These calculated values have been blurred a little, so none is exact

approximate HSE06 predicts that a complex of gallium incorporated on the zirconium sublattice and lanthanum incorporated on the zirconium sublattice in m-zirconium oxide (remark: the host may rearrange around Ga_Zr–La_Zr(0)) has an E(0/2-) - E_VBM of 1.85 eV.